Q: What does ML-r²SCAN+rVV10 give for BaHgSnS4 (Ama2) (remark: without LO-TO splitting)?
A: The highest phonon wavenumber at q = 0 (without LO–TO splitting) is 380 1/cm.

Task: estimate the ML-r²SCAN+rVV10 result for BaCd2HCl7 (P21/c) (remark: without LO-TO splitting).
Answer: highest phonon wavenumber at q = 0 (without LO–TO splitting) 1950 1/cm

Q: What does ML-DFT-r2SCAN give for Lu3InAg4Sn2O12 (P-1) (remark: without LO-TO splitting)?
A: The highest phonon wavenumber at q = 0 (without LO–TO splitting) is 668 1/cm.

Task: estimate the ML-r²SCANh result for In2AlO4 (R-3m) (remark: without LO-TO splitting).
Answer: highest phonon wavenumber at q = 0 (without LO–TO splitting) 739 1/cm

Q: What does ML-DFT-r2SCAN give for Ag4Al5 (P63/mmc) (remark: without LO-TO splitting)?
A: The highest phonon wavenumber at q = 0 (without LO–TO splitting) is 337 1/cm.

Q: What does ML-r²SCAN+U give for CaGeWO6 (P42nm) (remark: without LO-TO splitting)?
A: The highest phonon wavenumber at q = 0 (without LO–TO splitting) is 887 1/cm.

Q: What does ML-DFT-r2SCAN give for Hf4Fe4Si7 (I4/mmm) (remark: without LO-TO splitting)?
A: The highest phonon wavenumber at q = 0 (without LO–TO splitting) is 465 1/cm.

Q: What does ML-DFT-r2SCAN give for SrCdP2O7 (P21/c) (remark: without LO-TO splitting)?
A: The highest phonon wavenumber at q = 0 (without LO–TO splitting) is 1196 1/cm.

Q: What does ML-r²SCAN+U give for VCu2Ag2SnF12 (P-1) (remark: without LO-TO splitting)?
A: The highest phonon wavenumber at q = 0 (without LO–TO splitting) is 578 1/cm.

Task: estimate the ML-DFT-r2SCAN result for Sc2GeS4 (Pnma) (remark: without LO-TO splitting).
Answer: highest phonon wavenumber at q = 0 (without LO–TO splitting) 373 1/cm

Q: What does ML-r²SCAN+rVV10 give for Co3GeBi2S8 (R-3m) (remark: without LO-TO splitting)?
A: The highest phonon wavenumber at q = 0 (without LO–TO splitting) is 355 1/cm.

Task: estimate the ML-DFT-r2SCAN result for Ba2GdNpO6 (Fm-3m) (remark: without LO-TO splitting).
Answer: highest phonon wavenumber at q = 0 (without LO–TO splitting) 717 1/cm

Task: estimate the ML-r²SCAN+rVV10 result for BeSi3B21P3 (Pm) (remark: without LO-TO splitting).
Answer: highest phonon wavenumber at q = 0 (without LO–TO splitting) 1029 1/cm

Task: estimate the ML-DFT-r2SCAN result for Sc2Ti10Ni2C8Cl (R-3m) (remark: without LO-TO splitting).
Answer: highest phonon wavenumber at q = 0 (without LO–TO splitting) 674 1/cm

Task: estimate the ML-DFT-r2SCAN result for MgAlAsTe (R3m) (remark: without LO-TO splitting).
Answer: highest phonon wavenumber at q = 0 (without LO–TO splitting) 356 1/cm

Q: What does ML-r²SCAN+rVV10 give for MgCrTeO6 (P2_12_12) (remark: without LO-TO splitting)?
A: The highest phonon wavenumber at q = 0 (without LO–TO splitting) is 873 1/cm.